Estimates, from a fitted model

Hint: BaBi2B2O7 has an ML-estimated volume per atom of 14.09 Å³.
Correction: the ML-estimated characteristic Debye temperature of CeCrSi3 is 367 kelvins.
Subject: SrFe2Si2 ML-estimated hardness
Hi, the value is 5.1 GPa.
The ML-estimated fundamental band gap of Sr0.8Ba0.2O [Fm-3m, #225] is 4.4 eV.
Yes — the room-temperature ML-estimated energy gap of B0.02Ga0.98N is 3.4 electron-volts.
The ML-estimated band-gap energy of K2SiPtBr6O20 has a value of 2.74 eV.
Similarly, the ML-estimated band-gap energy of RbNb3Bi4Te12 is 0.04 electron volts.
The ML-estimated thermal conductivity of KSbO2 is close to 2.02 W/(m K).
pretty sure the ML-estimated specific electrical resistance of W0.3Mo0.7C1.007 is 15.9 μΩ-cm
Re: ML-estimated static dielectric constant of Ca4TbFe3O10
It's 22.3.
MgAs2Ge (RT): ML-estimated band gap = 1.84 eV
LuO (room temperature) — ML-estimated enthalpy of formation ΔH_f: -3.06 eV/at.
CH6NSnCl0.1I2.9 has an ML-estimated bandgap of 1.76 eV.
Example 2.3. Na3Ta3Ge2O13 has an ML-estimated atomic volume Ω of 12.65 Å³/atom.
Input parameters for Si0.95SnGe0.05Te3: ML-estimated E_g = 1.12 eV
TiGa1.11Al0.39 (Fm-3m) is known to have a room-temperature ML-estimated volume modulus of 111 GPa.